Machine-learning estimates, not calculations

the TaC(100) [Fm-3m]/ZnV2O6(001) [C2/m] interface was studied in surrogate r2SCAN+rVV10 (remark: this method failed a lab check: work of separation), where its work per unit area to separate the interface into two free surfaces equals 1.8 J/m2. Within surrogate r2SCAN+rVV10, the Zn(10-10) [P6_3/mmc]/HfSi(210) [Pnma] interface is found to have a work per unit area to separate the interface into two free surfaces of 1.9 J/m2. Fe(110) on W-ended W2B(001) (CuAl2 structure) was studied in surrogate r2SCAN+rVV10 (remark: this method has passed no lab check, and failed one on pairs that react), where its reversible work per unit area to separate the interface into two free surfaces equals 5.6 J/m2. the Nd2O2Te(103) [I4/mmm]/InP(110) [F-43m] interface was studied in surrogate r2SCAN+rVV10, where its work per unit area to separate the interface into two free surfaces equals 0.7 J/m2. Within surrogate r2SCAN+rVV10, the SmRh(111) [Pm-3m]/TiPtGe(100) [F-43m] interface (remark: this method failed a lab check: work of separation) is found to have a work per unit area to separate the interface into two free surfaces of 3.3 J/m2. CuAu(101) on ReB2(11−20) was studied in surrogate r2SCAN+rVV10 (remark: this method has passed no lab check, and failed one on pairs that react), where its reversible work per unit area to separate the interface into two free surfaces equals 3.3 J/m2. Ce(001) on TaN-terminated Ta2N(10−11) was studied in surrogate r2SCAN+rVV10 (remark: this method has passed no lab check, and failed one on pairs that react), where its reversible work per unit area to separate the interface into two free surfaces equals 3.1 J/m2. R-3m TlBiS2(0001) on P-421m AgYTe2(101) was studied in surrogate r2SCAN+rVV10, where its work per unit area to separate the interface into two free surfaces equals 0.4 J/m2.